RbAgF₄ (rubidium silver fluoride) in I4/mcm, (001) facet, from the bulk band edges; ML-r2SCAN; ionization potential 7.86 eV
Rb5SiAs3 in Pnma, (010) surface, from the bulk band edges; ML-HSE06; ionization potential 2.27 eV
SrPrInS4 in Pnma, (101) surface, from the bulk band edges; ML-HSE06 (remark: 4f levels left out); ionization potential 6.30 eV
C₁₆H₁₈AuCl₂NO₂ in P-1, (1-20) facet, from the bulk band edges; ML-HSE06; ionization potential 6.50 eV
SrNd₂O₄ (strontium neodymium oxide) in Pnma, (001) facet, from the bulk band edges; ML-r2SCAN (remark: 4f levels left out); ionization potential 5.52 eV
BaCaHgP₂ (barium calcium mercury phosphide) in Cmc2₁, (110) facet, from the bulk band edges; ML-HSE06; ionization potential 3.33 eV
AgBS₂O₈ in P4/ncc, (001) facet, from the bulk band edges; ML-HSE06; ionization potential 7.38 eV
CaSnN₂ (calcium tin nitride) in P-3m1, (01-13) facet, from the bulk band edges; ML-HSE06; ionization potential 4.50 eV